Machine-learning estimates for possibly hypothetical materials:

* Pm-3m RbAu(110) on Fm-3m MgSe(100), fit 2: ML-r2SCAN+rVV10 (remark: this method failed a lab check) work of separation 0.5 J/m²
* AlB2-type YbSi<sub>2</sub>(11-20)/cubic C(111): ML-r2SCAN+rVV10 (remark: this method failed a lab check) work of separation 4.4 J/m²